Cd<sub>x</sub>Mg<sub>1−x</sub>Se (x = 0.4375)/In<sub>x</sub>Ga<sub>1−x</sub>As (x = 0.4375) interface, (001) orientation, at the in-plane lattice constant of Si<sub>0.75</sub>Ge<sub>0.25</sub>
functional: ML-HSE06 + SOC
remark: this method failed a lab check
band offset CBM(second layer) − CBM(first layer): -0.20 eV

Al0.1875Ga0.8125As0.75P0.25/Hg0.625Zn0.375Se on In0.25Al0.75As(001)
functional: ML-HSE06 + SOC
remark: this method failed a lab check
band offset CBM(second layer) − CBM(first layer): -1.17 eV

In<sub>x</sub>Al<sub>1−x</sub>P (x = 0.75)/Al<sub>0.75</sub>Ga<sub>0.25</sub>As<sub>0.8125</sub>P<sub>0.1875</sub> interface, (001) orientation, at the in-plane lattice constant of GaAs
functional: ML-HSE06 + SOC
remark: this method failed a lab check
band offset CBM(second layer) − CBM(first layer): -0.02 eV

Ge0.9375Sn0.0625/Si0.5Ge0.5 on Si0.75Ge0.25(110)
functional: ML-HSE06 + SOC
remark: this method failed a lab check
band offset CBM(second layer) − CBM(first layer): 0.07 eV

CdSe/AlAs<sub>1−x</sub>P<sub>x</sub> (x = 0.6875) interface, (001) orientation, at the in-plane lattice constant of GaAs
functional: ML-HSE06 + SOC
remark: this method failed a lab check
band offset CBM(second layer) − CBM(first layer): 0.59 eV

In<sub>x</sub>Ga<sub>1−x</sub>P (x = 0.625)/Al<sub>0.5</sub>Ga<sub>0.5</sub>P<sub>0.625</sub>Sb<sub>0.375</sub> interface, (110) orientation, at the in-plane lattice constant of Ge
functional: ML-HSE06 + SOC
remark: this method failed a lab check
band offset CBM(second layer) − CBM(first layer): 0.05 eV

In<sub>0.5</sub>Al<sub>0.4375</sub>Ga<sub>0.0625</sub>P/In<sub>0.25</sub>Al<sub>0.6875</sub>Ga<sub>0.0625</sub>P interface, (001) orientation, at the in-plane lattice constant of InP
functional: ML-HSE06 + SOC
remark: this method failed a lab check
band offset CBM(second layer) − CBM(first layer): -0.16 eV

Al0.25Ga0.75As0.875P0.125/GaAs on ZnSe(001)
functional: ML-HSE06 + SOC
remark: this method failed a lab check
band offset CBM(second layer) − CBM(first layer): -0.23 eV

Si<sub>1−x</sub>Ge<sub>x</sub> (x = 0.53125)/Si<sub>1−x</sub>Ge<sub>x</sub> (x = 0.28125) interface, (110) orientation, at the in-plane lattice constant of Si<sub>0.75</sub>Ge<sub>0.25</sub>
functional: ML-HSE06 + SOC
remark: this method failed a lab check
band offset CBM(second layer) − CBM(first layer): -0.09 eV

Hg<sub>x</sub>Cd<sub>1−x</sub>Te (x = 0.6875)/MgTe interface, (110) orientation, at the in-plane lattice constant of MgTe
functional: ML-HSE06 + SOC
remark: this method failed a lab check
band offset CBM(second layer) − CBM(first layer): 1.72 eV

In<sub>0.5</sub>Ga<sub>0.5</sub>As<sub>0.9375</sub>Sb<sub>0.0625</sub>/Cd<sub>0.9375</sub>Mg<sub>0.0625</sub>Se<sub>0.8125</sub>Te<sub>0.1875</sub> interface, (001) orientation, at the in-plane lattice constant of GaSb
functional: ML-HSE06 + SOC
remark: this method failed a lab check
band offset CBM(second layer) − CBM(first layer): 0.36 eV

GaSb/GaAs<sub>1−x</sub>Sb<sub>x</sub> (x = 0.125) interface, (001) orientation, at the in-plane lattice constant of In<sub>0.75</sub>Al<sub>0.25</sub>As
functional: ML-HSE06 + SOC
remark: this method failed a lab check
band offset CBM(second layer) − CBM(first layer): -0.73 eV

In<sub>0.1875</sub>Ga<sub>0.8125</sub>As<sub>0.625</sub>Sb<sub>0.375</sub>/Al<sub>0.875</sub>Ga<sub>0.125</sub>As<sub>0.0625</sub>Sb<sub>0.9375</sub> interface, (001) orientation, at the in-plane lattice constant of InP
functional: ML-HSE06 + SOC
remark: this method failed a lab check
band offset CBM(second layer) − CBM(first layer): 0.57 eV

GaP<sub>1−x</sub>Sb<sub>x</sub> (x = 0.75)/GaSb interface, (001) orientation, at the in-plane lattice constant of GaP<sub>0.75</sub>Sb<sub>0.25</sub>
functional: ML-HSE06 + SOC
remark: this method failed a lab check
band offset CBM(second layer) − CBM(first layer): -0.04 eV

Zn<sub>0.3125</sub>Cd<sub>0.6875</sub>S<sub>0.6875</sub>Te<sub>0.3125</sub>/In<sub>0.8125</sub>Al<sub>0.1875</sub>As<sub>0.875</sub>P<sub>0.125</sub> interface, (001) orientation, at the in-plane lattice constant of InP
functional: ML-HSE06 + SOC
remark: this method failed a lab check
band offset CBM(second layer) − CBM(first layer): -0.12 eV

In<sub>0.625</sub>Ga<sub>0.375</sub>As<sub>0.6875</sub>P<sub>0.3125</sub>/AlAs<sub>1−x</sub>Sb<sub>x</sub> (x = 0.625) interface, (001) orientation, at the in-plane lattice constant of InP
functional: ML-HSE06 + SOC
remark: this method failed a lab check
band offset CBM(second layer) − CBM(first layer): 0.82 eV